Q: What does ML-r²SCAN give for BeSr<sub>2</sub>GaO<sub>4</sub>F [I4/mcm, no. 140] (at T = 300 K)?
A: The isotopically pure lattice thermal conductivity is 3.0 W/m·K.

Task: estimate the ML-r²SCAN+rVV10 result for Cs2HgSiTe4 [I-42m] (temperature: 300).
Answer: lattice contribution to the thermal conductivity at 300 K (directional average, single isotope per element, r2SCAN + BTE) 0.6 W/m·K

Task: estimate the ML-r²SCAN+rVV10 result for ordered Ga<sub>0.875</sub>Al<sub>0.125</sub>Sb [F-43m, no. 216] (at T = 300 K).
Answer: isotopically pure lattice thermal conductivity 37 W/m·K

Q: What does ML-r²SCAN+rVV10 give for Y4As2S3 [P2/m]?
A: The lattice contribution to the thermal conductivity at 300 K (directional average, single isotope per element, r2SCAN + BTE) is 7 W/m·K.

Q: What does ML-r²SCAN give for Cs<sub>2</sub>Hf<sub>3</sub>OF<sub>12</sub> [R-3m, no. 166] (at T = 300 K)?
A: The isotopically pure lattice thermal conductivity is 1.3 W/m·K.

Task: estimate the ML-r²SCAN result for K<sub>4</sub>Cu<sub>2</sub>Te<sub>2</sub>S [P-1, no. 2] (temperature: 300).
Answer: lattice contribution to the thermal conductivity at 300 K (directional average, single isotope per element, r2SCAN + BTE) 0.7 W/m·K

Q: What does ML-r²SCAN give for CsAcZnTe<sub>3</sub> [Cmcm, no. 63]?
A: The lattice contribution to the thermal conductivity at 300 K (directional average, single isotope per element, r2SCAN + BTE) is 0.7 W/m·K.

Q: What does ML-r²SCAN give for RbAlSO<sub>5</sub>F<sub>2</sub> [P-1, no. 2] (at T = 300 K)?
A: The isotopically pure lattice thermal conductivity is 1.8 W/m·K.

Q: What does ML-r²SCAN+rVV10 give for zinc-blende thallium phosphide?
A: The lattice contribution to the thermal conductivity at 300 K (directional average, single isotope per element, r2SCAN + BTE) is 27 W/m·K.

Q: What does ML-r²SCAN+rVV10 give for Ag<sub>3</sub>BiS<sub>3</sub> [R3c, no. 161] (at T = 300 K)?
A: The isotopically pure lattice thermal conductivity is 0.5 W/m·K.

Q: What does ML-r²SCAN give for Ca<sub>2</sub>InTaN<sub>4</sub> [P2<sub>1</sub>, no. 4]?
A: The lattice contribution to the thermal conductivity at 300 K (directional average, single isotope per element, r2SCAN + BTE) is 11 W/m·K.

Task: estimate the ML-r²SCAN+U result for FeSbMoO<sub>7</sub> [P-1, no. 2] (at T = 300 K).
Answer: isotopically pure lattice thermal conductivity 3.1 W/m·K